an AlPt(110) slab in P213, #198 was studied in ML-r2SCAN, where its E_surf equals 1.9 J m-2.
Within ML-r2SCAN, a Hf2ScAuN2(10-11) slab in P63/mmc, #194 is found to have an E_surf of 1.8 J m-2.